Machine-learning estimates, not calculations

diamond cubic Si (Fd-3m), Al on Si's site next to interstitial vanadium (V, which isn't a vacancy) by surrogate HSE06 => association energy (isolated defects minus complex) for Fermi level at the valence band maximum 1.19 eV
cadmium telluride, complex of a Nb atom occupying a Cd lattice site and a Ti atom occupying a Cd lattice site by surrogate HSE06 => association energy (isolated defects minus complex) for Nb$_{Cd}^{+}$ + Ti$_{Cd}^{2+}$ ⇌ (Nb$_{Cd}$-Ti$_{Cd}$)$^{3+}$ -0.44 eV
aluminum arsenide, complex of a Sb atom occupying an Al lattice site and a Be interstitial defect by surrogate HSE06 => association energy (isolated defects minus complex) for Sb$_{Al}^{2+}$ + Be$_{i}^{0}$ ⇌ (Sb$_{Al}$-Be$_{i}$)$^{2+}$ 0.55 eV
zinc(II) oxide, complex of a Sb atom occupying a Zn lattice site and a Sc atom occupying a Zn lattice site by ML-estimated HSE06 => association energy (isolated defects minus complex) for Fermi level at the valence band maximum -1.3 eV
C-type scandia, complex of a N atom occupying an O lattice site and a Mn interstitial defect by surrogate HSE06 => association energy (isolated defects minus complex) for neutral defects 2.63 eV
alpha-Al2O3 (R-3c), In on Al's site next to La on Al's site by ML-estimated HSE06 => association energy (isolated defects minus complex) for In$_{Al}^{0}$ + La$_{Al}^{+}$ ⇌ (In$_{Al}$-La$_{Al}$)$^{+}$ 0.24 eV
zinc-blende SiGe (F-43m), Lu on Si's site next to a vacancy of Si, an ordered alloy by ML-estimated HSE06 => association energy (isolated defects minus complex) for Lu$_{Si}^{0}$ + V$_{Si}^{0}$ ⇌ (Lu$_{Si}$-V$_{Si}$)$^{0}$ 1.08 eV
HfO2 (Pca21), interstitial Na next to interstitial O by ML-predicted HSE06 => association energy (isolated defects minus complex) for Na$_{i}^{+}$ + O$_{i}^{2-}$ ⇌ (Na$_{i}$-O$_{i}$)$^{-}$ 0.75 eV
zircon (ZrSiO$_4$), complex of a Sr atom occupying a Zr lattice site and a vanadium interstitial defect by ML-estimated HSE06 => association energy (isolated defects minus complex) for Sr$_{Zr}^{2-}$ + vanadium$_{i}^{+}$ ⇌ (Sr$_{Zr}$-vanadium$_{i}$)$^{-}$ 1.24 eV
tetragonal germania, complex of a B atom occupying a Ge lattice site and a N atom occupying an O lattice site by ML-HSE06 => association energy (isolated defects minus complex) for B$_{Ge}^{-}$ + N$_{O}^{0}$ ⇌ (B$_{Ge}$-N$_{O}$)$^{-}$ 0.25 eV
gallium(III) arsenide, complex of an O atom occupying an As lattice site and an O atom occupying an As lattice site by estimated HSE06 => association energy (isolated defects minus complex) for neutral defects 1.29 eV
diamond-cubic Ge (Fd-3m), interstitial Cu next to interstitial N by ML-predicted HSE06 => association energy (isolated defects minus complex) for Cu$_{i}^{+}$ + N$_{i}^{-}$ ⇌ (Cu$_{i}$-N$_{i}$)$^{0}$ 1.04 eV
beta-gallium(III) oxide (C2/m, No. 12), complex of a Mo atom occupying a Ga lattice site and a Ga self-interstitial by ML-estimated HSE06 => association energy (isolated defects minus complex) for Mo$_{Ga}^{+}$ + Ga$_{i}^{3+}$ ⇌ (Mo$_{Ga}$-Ga$_{i}$)$^{4+}$ -0.78 eV
aluminum nitride, complex of a Se atom occupying a N lattice site and a Co interstitial defect by ML-predicted HSE06 => association energy (isolated defects minus complex) for neutral defects 1.24 eV
2H-tungsten disulphide, complex of an Al atom occupying a W lattice site and a Se atom occupying a S lattice site by surrogate HSE06 => association energy (isolated defects minus complex) for Al$_{W}^{2-}$ + Se$_{S}^{0}$ ⇌ (Al$_{W}$-Se$_{S}$)$^{2-}$ 0 eV
hafnium orthosilicate (I4$_1$/amd, No. 141), complex of an Ag atom occupying a Si lattice site and an Al atom occupying a Si lattice site by ML-HSE06 => association energy (isolated defects minus complex) for Ag$_{Si}^{+}$ + Al$_{Si}^{-}$ ⇌ (Ag$_{Si}$-Al$_{Si}$)$^{0}$ 0.6 eV
molybdenite (molybdenum disulphide) (P6$_3$/mmc, No. 194), complex of a B atom occupying a Mo lattice site and a Nb atom occupying a Mo lattice site by ML-estimated HSE06 => association energy (isolated defects minus complex) for B$_{Mo}^{2-}$ + Nb$_{Mo}^{-}$ ⇌ (B$_{Mo}$-Nb$_{Mo}$)$^{3-}$ -0.75 eV
calcium fluoride (Fm-3m, No. 225), complex of a Nb atom occupying a Ca lattice site and a Te atom occupying a F lattice site by surrogate HSE06 => association energy (isolated defects minus complex) for Nb$_{Ca}^{3+}$ + Te$_{F}^{3+}$ ⇌ (Nb$_{Ca}$-Te$_{F}$)$^{6+}$ -1.19 eV
carbon (Fd-3m, No. 227), complex of a C self-interstitial and a Cu interstitial defect by estimated HSE06 => association energy (isolated defects minus complex) for C$_{i}^{0}$ + Cu$_{i}^{+}$ ⇌ (C$_{i}$-Cu$_{i}$)$^{+}$ 2.21 eV
bixbyite indium(III) oxide (Ia-3, No. 206), complex of a S atom occupying an O lattice site and a Mn interstitial defect by ML-HSE06 => association energy (isolated defects minus complex) for S$_{O}^{2+}$ + Mn$_{i}^{4+}$ ⇌ (S$_{O}$-Mn$_{i}$)$^{6+}$ -1.82 eV
ceria (cerium dioxide), complex of an Al atom occupying a Ce lattice site and a C atom occupying an O lattice site by ML-predicted HSE06 => association energy (isolated defects minus complex) for Al$_{Ce}^{-}$ + C$_{O}^{2-}$ ⇌ (Al$_{Ce}$-C$_{O}$)$^{3-}$ 0.43 eV
4H-silicon carbide (P6$_3$mc, No. 186), complex of an O atom occupying a Si lattice site and a Pd atom occupying a C lattice site by ML-estimated HSE06 => association energy (isolated defects minus complex) for Fermi level at the conduction band minimum 2.83 eV
α-quartz SiO2 (P3221), Ge on Si's site next to Se on O's site by ML-estimated HSE06 => association energy (isolated defects minus complex) for Ge$_{Si}^{-}$ + Se$_{O}^{0}$ + e⁻ ⇌ (Ge$_{Si}$-Se$_{O}$)$^{2-}$ 1.68 eV
hexagonal lanthana (P-3m1, No. 164), complex of a Ga atom occupying a La lattice site and a F interstitial defect by estimated HSE06 => association energy (isolated defects minus complex) for neutral defects 0.41 eV
baddeleyite (zirconium dioxide), complex of a Be atom occupying a Zr lattice site and a H interstitial defect by surrogate HSE06 => association energy (isolated defects minus complex) for Be$_{Zr}^{2-}$ + H$_{i}^{-}$ ⇌ (Be$_{Zr}$-H$_{i}$)$^{3-}$ 0.06 eV
sinoite (disilicon dinitride oxide), complex of a S atom occupying an O lattice site and a Sb atom occupying a Si lattice site by ML-HSE06 => association energy (isolated defects minus complex) for Fermi level at the valence band maximum -0.25 eV
gallium(III) nitride, complex of a C atom occupying a Ga lattice site and a Ca atom occupying a Ga lattice site by surrogate HSE06 => association energy (isolated defects minus complex) for C$_{Ga}^{+}$ + Ca$_{Ga}^{0}$ ⇌ (C$_{Ga}$-Ca$_{Ga}$)$^{+}$ 1.52 eV
zinc-blende InP (F-43m), O on P's site next to Zr on In's site by ML-predicted HSE06 => association energy (isolated defects minus complex) for O$_{P}^{0}$ + Zr$_{In}^{+}$ + e⁻ ⇌ (O$_{P}$-Zr$_{In}$)$^{0}$ 0.65 eV
cubic boron arsenide, complex of a Ga atom occupying an As lattice site and a F interstitial defect by ML-predicted HSE06 => association energy (isolated defects minus complex) for Fermi level at the conduction band minimum -0.81 eV
β-Si3N4 (P63/m), Sr on Si's site next to interstitial Mn by ML-estimated HSE06 => association energy (isolated defects minus complex) for Sr$_{Si}^{2-}$ + Mn$_{i}^{+}$ ⇌ (Sr$_{Si}$-Mn$_{i}$)$^{-}$ 2.1 eV
anatase titania, complex of a S atom occupying an O lattice site and an Y atom occupying a Ti lattice site by ML-HSE06 => association energy (isolated defects minus complex) for neutral defects 0.87 eV